According to ML-r²SCAN+rVV10, hexagonal MoS2(0001) on top of tetragonal Ca2ZnN2(001) (remark: this method failed a lab check) has a work of separation of 0.65 J m-2.
According to ML-r²SCAN+rVV10, tetragonal MgSiAs2(001) on top of face-centered cubic Al(111) (remark: this method failed a lab check) has a work of separation of 1.43 J m-2.
At the ML-r²SCAN+rVV10 level, cubic YB6(111) on top of hexagonal ZnO(10-10) (remark: this method failed a lab check) shows a work of separation of 1.49 J m-2.
At the ML-r²SCAN+rVV10 level, monoclinic V2Se9(110) on top of zinc-blende BN(111)B, fit 2 (remark: this method failed a lab check) shows a work of separation of 0.98 J m-2.